Ca2BiPO6 (Cmc21, #36), v_Bi center
functional: ML-HSE06
remark: further charges may be stable
trap level Et − Ev (+/0): 1.07 eV

Si2OTeF4 (Cmcm)
functional: ML-r2SCAN+rVV10
hole effective mass mh*: 1.35 m₀

Pt8GaAl2 intermetallic (C2/m, #12)
functional: ML-r2SCAN
predicted energy gap: 0.00 eV

film of ScNi2Ga on CdSe(000-1)
functional: ML-r2SCAN with HSE06 band edges
remark: this method failed a lab check
n-SBH: -0.14 eV

Sr15Zr12Ga15Si2Bi7 (110) surface (P1, #1)
functional: ML-r2SCAN
work function Φ: 2.98 eV

tantalum aluminum nitride (Ta3AlN) (Cmcm, #63), v_N⁰ center, nitrogen-rich environment
functional: ML-r2SCAN
defect formation energy: 2.73 eV

a-YAlTeSe (atomic ratio Y:Al:Te:Se = 8:6:58:28)
functional: ML-r2SCAN+rVV10
remark: a learned potential made the glass
formation energy E_f: -0.25 eV atom⁻¹

CaHfO3/AgSb0.75Ta0.25O3 interface on a (001) Ba0.5Sr0.5HfO3 substrate
functional: an ML model of a dielectric-dependent hybrid with spin–orbit coupling
remark: this method failed a lab check
valence band offset of CaHfO3 with respect to AgTa0.25Sb0.75O3: -0.86 eV

ordered Mg0.25Cd0.75Te (P-43m, #215)
functional: ML-r2SCAN
remark: without LO-TO splitting
highest Γ-point phonon frequency: 246 cm^-1

BaPt2Ir2 (I4/mmm), (310) surface
functional: ML-r2SCAN
work function Φ: 3.64 eV

a-La23.5Ti7.1Te6.7O62.8
functional: ML-r2SCAN
remark: a learned potential made the glass
predicted bandgap with tail states: 3.25 eV

AgTeF5 (C2/c), at 300 K
functional: ML-r2SCAN
lattice thermal conductivity κ_pure of isotopically pure material: 0.71 W m-1 K-1